# Properties predicted by machine learning for possibly hypothetical materials (not calculations)

When Al$_{4}$La$_{2}$Mg$_{9}$Pd$_{9}$Rh$_{2}$ (Cm) is calculated with ML-DFT-r2SCAN, the ε$_{2}$^inter(1.5 eV) is 20.8.

We ran ML-DFT-r2SCAN on Sc8C3Ge (R-3m) and found that its ε$_{2}$^inter(1.5 eV) is 15.4.

We ran ML-DFT-r2SCAN on MgAlGa4 (P2/m) and found that its ε$_{2}$^inter(1.5 eV) is 40.2.

We ran ML-DFT-r2SCAN on HoHf2Ni8GeB2 (P-3m1) and found that its ε$_{2}$^inter(1.5 eV) is 26.5.

When As$_{2}$NiY$_{6}$ (Pmmn) is calculated with ML-r2SCAN+rVV10, the ε$_{2}$^inter(1.5 eV) is 17.4.

When Sr2Al4Ge3Sb (P-4m2) is calculated with ML-DFT-r2SCAN, the ε$_{2}$^inter(1.5 eV) is 11.4.

When Cu$_{5}$Mg$_{6}$Rh (P2/m) is calculated with ML-DFT-r2SCAN, the ε$_{2}$^inter(1.5 eV) is 14.1.

When CuInRhSr (P2/c) is calculated with ML-DFT-r2SCAN, the ε$_{2}$^inter(1.5 eV) is 14.1.

When InPt$_{4}$Sc (P4/mmm) is calculated with ML-DFT-r2SCAN, the ε$_{2}$^inter(1.5 eV) is 24.7.

We ran ML-DFT-r2SCAN on N$_{2}$NbSZr$_{4}$ (P-6m2) and found that its ε$_{2}$^inter(1.5 eV) is 25.9.

When CuLa$_{2}$SiZn (P1) is calculated with ML-DFT-r2SCAN, the ε$_{2}$^inter(1.5 eV) is 23.3.

When CrNbTiV (F-43m) is calculated with ML-DFT-r2SCAN, the ε$_{2}$^inter(1.5 eV) is 23.1.

We ran ML-DFT-r2SCAN on CaNiPPtSb (Pn-3m) and found that its ε$_{2}$^inter(1.5 eV) is 17.9.

When Rb4Pu3ZrS8 (R-3m) is calculated with ML-r2SCAN+rVV10, the ε$_{2}$^inter(1.5 eV) is 0.90.

When Ba2Ni4As3F2 (I4/mmm) is calculated with ML-r2SCAN+rVV10, the ε$_{2}$^inter(1.5 eV) is 7.9.

When AlMnPtV (F-43m) is calculated with ML-DFT-r2SCAN, the ε$_{2}$^inter(1.5 eV) is 16.6.